rock-salt NaH(100)/cubic SnTe(100) junction, fit 3 by ML-r2SCAN+rVV10 with HSE06 band edges -> barrier height for holes going from NaH to SnTe -2.0 eV
cubic RbCl(110)/cubic CoAl2O4(110) junction by ML-r2SCAN+rVV10 with HSE06 band edges -> barrier height for holes going from RbCl to CoAl2O4 -1.7 eV
L-Mg2NF(001)/cubic AlP(110) junction by ML-r2SCAN+rVV10 with HSE06 band edges -> barrier height for holes going from Mg2NF to AlP -0.5 eV
P-3m1 La2O2Se(0001) on P-3m1 La2O2S(0001), fit 3 by ML-r2SCAN+rVV10 with HSE06 band edges -> barrier height for holes going from La2O2Se to La2O2S 0.8 eV
tetragonal LaCuOSe(102)/orthorhombic LaYO3(100) junction by ML-r2SCAN+rVV10 with HSE06 band edges -> barrier height for holes going from LaCuOSe to LaYO3 2.5 eV
monoclinic ZrSe3(001)/cubic BaSnO3(110) junction by ML-r2SCAN+rVV10 with HSE06 band edges -> barrier height for holes going from ZrSe3 to BaSnO3 1.8 eV
tetragonal InGaAs2(001) [zincblende (100)]/β-Ba2TiO4(001) junction, fit 2 by ML-r2SCAN+rVV10 with HSE06 band edges -> barrier height for holes going from InGaAs2 to Ba2TiO4 3.0 eV
tetragonal Ga2AsP(100) [zincblende (110)]/cubic LuNiSb(110) junction by ML-r2SCAN+rVV10 with HSE06 band edges -> barrier height for holes going from Ga2AsP to LuNiSb -0.6 eV
rock-salt LiF(100)/cubic MgAl2O4(110) junction by ML-r2SCAN+rVV10 with HSE06 band edges -> barrier height for holes going from LiF to MgAl2O4 -2.6 eV
Cm AlGa3N4(010) [wurtzite (11-20)] on P-31m PbSb2O6(10-12) by ML-r2SCAN+rVV10 with HSE06 band edges -> barrier height for holes going from AlGa3N4 to PbSb2O6 0.7 eV
R-3m RbNdS2(0001) on F-43m YNiSb(110) by ML-r2SCAN+rVV10 with HSE06 band edges (remark: 4f levels left out) -> barrier height for holes going from RbNdS2 to YNiSb -0.4 eV
Pnma SrY2O4(001) on Pnma GdAlO3(001) by ML-r2SCAN+rVV10 with HSE06 band edges (remark: 4f levels left out) -> barrier height for holes going from SrY2O4 to GdAlO3 0.2 eV